At the ML-r²SCAN, from the Fermi surface level, trigonal La₂Al₇Cu₃Sn₆Au₂ in P3m1, no. 156 shows an average Drude plasma frequency of 3.31 eV.
According to ML-r2SCAN, trigonal CaCo₂P₂ in P3̄m1, no. 164 has a plasma frequency ω_p of 4.07 eV.
According to ML-r2SCAN, hexagonal Sc₂CaNi₆ in P6/mmm, no. 191 has a plasma frequency ω_p of 3.33 eV.
According to ML-r2SCAN, orthorhombic Zr₄RhAg in Cmmm, no. 65 has a plasma frequency ω_p of 3.63 eV.